Estimated by a model fitted to DFT

At the ML-estimated r²SCAN+rVV10 level, cubic ScAl₃ (111)/palmierite-type Ba₃P₂O₈ (0001) (remark: this method failed a lab check: work of separation) shows a work of separation of 0.58 J/m².

According to ML-estimated r²SCAN+rVV10, monoclinic NbAs₂ (201̄)/orthorhombic TlI (010) (remark: this method failed a lab check: work of separation) has a work of separation of 0.61 J/m².

According to ML-estimated r²SCAN+rVV10, Pm-3m NdZn(110) on P63/mmc Pt2B(0001) has a work of separation of 3.62 J/m².

According to ML-estimated r²SCAN+rVV10, orthorhombic PdSi (101)/tetragonal BaS₃ (101) (remark: this method failed a lab check: work of separation) has a work of separation of 1.03 J/m².

According to ML-estimated r²SCAN+rVV10, cubic RbF (100)/cubic SrF₂ (110) has a work of separation of 0.69 J/m².

According to ML-estimated r²SCAN+rVV10, rhombohedral NaTmS₂ (101̄4)/cubic CdF₂ (110) has a work of separation of 1.28 J/m².

According to ML-estimated r²SCAN+rVV10, fcc Th (100)/cubic ZnGa₂O₄ (100) (remark: this method failed a lab check: work of separation) has a work of separation of 3.36 J/m².

According to ML-estimated r²SCAN+rVV10, β-Ta₂N (0001)/hexagonal Mg (0001) has a work of separation of 3.11 J/m².

At the ML-estimated r²SCAN+rVV10 level, R-3m KLaS2(0001) on Fm-3m Cs2PbCl6(110) shows a work of separation of 0.37 J/m².

According to ML-estimated r²SCAN+rVV10, hexagonal PtSn (101̄0)/perovskite GdScO₃ (100) (remark: this method failed a lab check: work of separation) has a work of separation of 1.18 J/m².

At the ML-estimated r²SCAN+rVV10 level, I4/mcm Ta2Si(101) on I4/mcm CoSn2(101) shows a work of separation of 3.2 J/m².

According to ML-estimated r²SCAN+rVV10, bcc Mo (110)/trigonal Ni₂In₃ (101̄0) has a work of separation of 3.39 J/m².

At the ML-estimated r²SCAN+rVV10 level, rhombohedral MoB₂ (101̄1)/cubic VN (100) shows a work of separation of 2.75 J/m².

According to ML-estimated r²SCAN+rVV10, rhombohedral PtTe (0001)/monoclinic LaNbO₄ (110) (remark: this method failed a lab check: work of separation) has a work of separation of 0.54 J/m².

At the ML-estimated r²SCAN+rVV10 level, hexagonal HfB₂ (101̄1)/tetragonal PbTiO₃ (100) (remark: this method failed a lab check: work of separation) shows a work of separation of 2.04 J/m².

According to ML-estimated r²SCAN+rVV10, P63/mmc Mo2GaC(0001) on P312 SrGeTeO6(11-20) (remark: this method failed a lab check: work of separation) has a work of separation of 3.28 J/m².

At the ML-estimated r²SCAN+rVV10 level, CsCl-type HoHg (100)/scheelite-type SrZnF₄ (001) (remark: this method failed a lab check: work of separation) shows a work of separation of 2.4 J/m².

At the ML-estimated r²SCAN+rVV10 level, α-Mg₃Sb₂ (0001)/ilmenite-type CaSnO₃ (0001) shows a work of separation of 1.12 J/m².

At the ML-estimated r²SCAN+rVV10 level, A15 Nb₃Te (110)/orthorhombic HfSi₂ (010) shows a work of separation of 4.73 J/m².

At the ML-estimated r²SCAN+rVV10 level, hexagonal Ti₂GaC (0001)/orthorhombic V₃B₄ (112) shows a work of separation of 5.08 J/m².

At the ML-estimated r²SCAN+rVV10 level, hexagonal BaAg₅ (0001)/tetragonal Hf₃Si₂ (100) shows a work of separation of 2.61 J/m².

At the ML-estimated r²SCAN+rVV10 level, monoclinic MoO₂ (101̄)/tetragonal ScPO₄ (110) (remark: this method failed a lab check: work of separation) shows a work of separation of 0.87 J/m².

At the ML-estimated r²SCAN+rVV10 level, antiperovskite Ti₃InN (111)/rhombohedral Ba₃Nb₂O₈ (0001) (remark: this method failed a lab check: work of separation) shows a work of separation of 1.06 J/m².

According to ML-estimated r²SCAN+rVV10, rutile IrO₂ (110)/orthorhombic K₂Se₃ (110) (remark: this method failed a lab check: work of separation) has a work of separation of 1.18 J/m².

At the ML-estimated r²SCAN+rVV10 level, tetragonal V₃B₂ (100)/tetragonal Cu₂ZnGeS₄ (001) (remark: this method failed a lab check: work of separation) shows a work of separation of 3.06 J/m².

At the ML-estimated r²SCAN+rVV10 level, hexagonal TaB₂ (101̄1)/hexagonal TaS₂ (0001) shows a work of separation of 1.27 J/m².

At the ML-estimated r²SCAN+rVV10 level, Pm-3m TbZn(100) on P63mc MoN(10-10) shows a work of separation of 3.72 J/m².

According to ML-estimated r²SCAN+rVV10, trigonal TiSe₂ (0001)/tetragonal CuAl₂ (110) has a work of separation of 0.86 J/m².

At the ML-estimated r²SCAN+rVV10 level, orthorhombic BaTiO₃ (100)/matlockite-type PbBrF (001) shows a work of separation of 0.52 J/m².

According to ML-estimated r²SCAN+rVV10, tetragonal TiAl₃ (112)/hexagonal SrAg₅ (112̄1) has a work of separation of 2.07 J/m².

According to ML-estimated r²SCAN+rVV10, cubic YB₆ (110)/tetragonal RuIn₃ (101) (remark: this method failed a lab check: work of separation) has a work of separation of 2.2 J/m².

According to ML-estimated r²SCAN+rVV10, orthorhombic FeAl₆ (001)/TiO₂ (100) [P4₂/mnm] (remark: this method failed a lab check: work of separation) has a work of separation of 1.35 J/m².